Estimates, from a fitted model

Columns: ML-estimated formation enthalpy [eV/at.]; ML-estimated Young's modulus [GPa]; ML-estimated Debye temperature Θ_D [kelvin]
MgH₄F₂O₂ is -1.97, 59, 499
Mo₀.₈₅Pt₂.₁₅ (Immm) is -0.23, 344, 337
Mn₃Al₂Ge₃O₁₂ is -2.44, 208, 607
IrO₃ is -0.60, 225, 430
NbAl₁.₈₄Cu₀.₁₆ is -0.42, 226, 500
BeAs₂ is -0.25, 121, 417
Ni₆.₈₇Nb₆.₁₃ is -0.23, 217, 368
Fe₃In₂HoO₉ is -2.16, 203, 492
C₃K is 0.11, 31.8, 282
Ti₀.₃Sn₀.₇O₂ is -2.34, 270, 605
Ru₄Tl₂O₉ (C2/m) is -1.07, 98, 274
Ga₃Eu₅ is -0.50, 41.2, 171
ScBr₃ is -1.99, 25.9, 165
AgLuRb₂Cl₆ is -2.12, 27.5, 171
Rb2KLuCl6 is -2.45, 23.7, 178
B₅Os₂ (R3̄m) is -0.28, 502, 619